Source of all values: a machine-learned model estimating the named method's output, not calculations or measurements. Some random noise has been added.

When Ti5Si3(10-10) (Mn5Si3 structure) covered first with 7.3 atoms of Si per square nanometre and then with W(110) (remark: not checked against measurements) is treated with estimated r2SCAN, the work of separation after relaxation is 2.71 J/m².
Question: For a layer of Cr(110) on a substrate of Pd2Si(10-11) (Fe2P structure) with Cr at an areal density of 9.4 nm^-2 sandwiched between them (remark: this method has passed no lab check, and failed one on pairs that react), what is the work of separation (relaxed separated slabs minus the joined interface, per unit area, with the impurity on its preferred side) in estimated r2SCAN+rVV10? Answer: 3.7 J/m2.
For the Ni_i defect at the buried interface of amorphous Y2Zr2O7-covered Si3Ge(001) (remark: an idealized interface; a learned potential made the glass), the minimum segregation energy (interface minus semiconductor interior, at the most favourable site) at the estimated r2SCAN level of theory is about 0.3 eV.
The estimated r2SCAN+rVV10 result for the work of adhesion (energy per area to part the interface into relaxed surfaces, leaving the impurity where the energy is lower) of Cu(001) on B-ended TiB2(0001) (aluminium diboride structure) with Si at a coverage of 0.83 ML trapped beneath the film (remark: this method has passed no lab check, and failed one on pairs that react) is 3.3 J/m².
The estimated r2SCAN functional places the interfacial segregation energy for interstitial Zr at the interface of Au on Si(111) (remark: an idealized interface) at about -3.2 eV.
For the W(110)/Ta-ended tungsten carbide-type TaN(0001) boundary decorated with H at a coverage of 0.71 ML (remark: not checked against measurements), the estimated r2SCAN relaxed separation energy per unit area is 4.3 J/m².
The estimated HSE06 number for the pairwise binding energy of interstitial Pd directly beside the O-on-Ge substitution in SiGe (remark: all defects neutral) is about 1.86 eV.
Evaluating the pair binding energy (neutral charge states, negative if unbound) for interstitial Mn with the P_C substitutional defect as its nearest neighbour in 4H-SiC with estimated HSE06 gives 1.20 eV.
The value we adopt for the estimated r2SCAN segregation energy of the PtSn4/Si(110) interface with one Nb atom in an interstitial position (remark: an idealized interface) is -0.94 eV.
Q: What is the estimated HSE06 binding energy (neutral pair relative to its separate neutral parts, positive if bound) for substitutional Mg and an interstitial F atom side by side in germanium? A: 1.7 eV.
For germanium containing the Re_Ge substitutional defect and a single vacancy as nearest neighbours, the binding energy (neutral pair relative to its separate neutral parts, positive if bound) expected from estimated HSE06 is 1.8 eV.
